Surrogate-model predictions

## A-type lanthanum sesquioxide, C replacing O neighboring Na replacing La
ML-predicted HSE results
remark: shallow levels aren't counted
(0/2+) level's depth below the conduction band minimum: 1.97 eV

## 4H-carborundum, As replacing Si neighboring Au replacing Si
ML-estimated HSE results
remark: shallow levels aren't counted
(0/+) level's depth below the conduction band minimum: 2.69 eV

## ZB gallium monoarsenide, Li replacing Ga neighboring Zn replacing Ga
ML-predicted HSE results
remark: shallow levels aren't counted
(-/0) level's depth below the conduction band minimum: 1.25 eV

## α-quartz silicon(IV) oxide, N replacing O neighboring Fe at an interstitial site
surrogate HSE results
remark: shallow levels aren't counted
(+/2+) level's depth below the conduction band minimum: 7.19 eV

## cubic calcium difluoride, Be at an interstitial site neighboring Co at an interstitial site
surrogate HSE results
remark: shallow levels aren't counted
(0/+) level's depth below the conduction band minimum: 2.14 eV

## 2H-tungsten(IV) sulfide, Mg replacing W neighboring Zn replacing W
surrogate HSE results
remark: shallow levels aren't counted
(-/0) level's depth below the conduction band minimum: 1.12 eV

## zinc blende indium monophosphide, S replacing P neighboring Ta replacing In
estimated HSE results
remark: shallow levels aren't counted
(+/2+) level's depth below the conduction band minimum: 0.8 eV

## wurtzite gallium mononitride, Y replacing Ga neighboring Co at an interstitial site
ML-HSE results
remark: shallow levels aren't counted
(2+/3+) level's depth below the conduction band minimum: 3.08 eV

## ferroelectric orthorhombic hafnium(IV) oxide, Ca replacing Hf neighboring Mg replacing Hf
estimated HSE results
remark: shallow levels aren't counted
(4-/2-) level's depth below the conduction band minimum: 4.19 eV

## diamond-cubic germanium, substitutional Ga neighboring substitutional Zn
estimated HSE results
remark: shallow levels aren't counted
(3-/2-) level's depth below the conduction band minimum: 0.25 eV

## baddeleyite (zirconium(IV) oxide), N replacing O neighboring P replacing O
ML-estimated HSE results
remark: shallow levels aren't counted
(2-/0) level's depth below the conduction band minimum: 2 eV

## Si2N2O [Cmc21], Sc on Si's site next to Sc on Si's site
ML-predicted HSE results
remark: shallow levels aren't counted
(2-/-) level's depth below the conduction band minimum: 4.57 eV

## cubic scandium sesquioxide, F replacing O neighboring Ge replacing Sc
estimated HSE results
remark: shallow levels aren't counted
(2-/0) level's depth below the conduction band minimum: 0.58 eV

## zinc blende SiGe, B replacing Ge neighboring S replacing Ge, alloy with ordered site occupancy
surrogate HSE results
remark: shallow levels aren't counted
(0/+) level's depth below the conduction band minimum: 0.28 eV

## zinc blende aluminium arsenide, S replacing As neighboring Ti replacing Al
estimated HSE results
remark: shallow levels aren't counted
(0/+) level's depth below the conduction band minimum: 0.74 eV

## InGaZnO4 [P2/m], Mg on In's site next to Y on Ga's site, an ordered alloy
ML-HSE results
remark: shallow levels aren't counted
(-/0) level's depth below the conduction band minimum: 2.41 eV

## zinc blende cadmium(II) telluride [F-43m, No. 216], Be replacing Cd neighboring Ti replacing Cd
surrogate HSE results
remark: shallow levels aren't counted
(0/+) level's depth below the conduction band minimum: 0.65 eV

## β-trisilicon tetranitride, C replacing Si neighboring S replacing N
ML-estimated HSE results
remark: shallow levels aren't counted
(0/+) level's depth below the conduction band minimum: 2.65 eV

## hafnium zirconate [Pc, No. 7], F at an interstitial site neighboring Na at an interstitial site, alloy with ordered site occupancy
ML-HSE results
remark: shallow levels aren't counted
(0/+) level's depth below the conduction band minimum: 4.55 eV

## cubic boron monoarsenide, C replacing B neighboring Na at an interstitial site
ML-HSE results
remark: shallow levels aren't counted
(+/2+) level's depth below the conduction band minimum: 1.13 eV

## tetragonal strontium titanium trioxide [I4/mcm, No. 140], P replacing O neighboring Zr replacing Sr
ML-HSE results
remark: shallow levels aren't counted
(3+/5+) level's depth below the conduction band minimum: 1.51 eV

## bixbyite diindium trioxide [Ia-3, No. 206], Li replacing In neighboring F at an interstitial site
surrogate HSE results
remark: shallow levels aren't counted
(-/0) level's depth below the conduction band minimum: 1.47 eV

## α-Al2O3 [R-3c], As on Al's site next to N on O's site
surrogate HSE results
remark: shallow levels aren't counted
(3+/5+) level's depth below the conduction band minimum: 7.76 eV

## α-quartz GeO2 [P3121], P on O's site next to interstitial Mn
ML-HSE results
remark: shallow levels aren't counted
(+/2+) level's depth below the conduction band minimum: 3.34 eV

## c-boron nitride, C replacing B neighboring Ni at an interstitial site
ML-estimated HSE results
remark: shallow levels aren't counted
(-/0) level's depth below the conduction band minimum: 1.34 eV

## wurtzite AlN [P63mc], Ca on Al's site next to interstitial Co
surrogate HSE results
remark: shallow levels aren't counted
(0/+) level's depth below the conduction band minimum: 3.32 eV

## rhombohedral lanthanum aluminium oxide [R-3c, No. 167], Na replacing La neighboring Y replacing Al
ML-estimated HSE results
remark: shallow levels aren't counted
(2-/-) level's depth below the conduction band minimum: 4.58 eV